Estimated by a model fitted to DFT

Formula & Symmetry & System & Theory & Migration barrier [eV] \\
\hline
wurtzite ZnO & P6$_3$mc & Si$_{\mathrm{i}}$ migration, q = +2 & estimated r²SCAN & 1.07 \\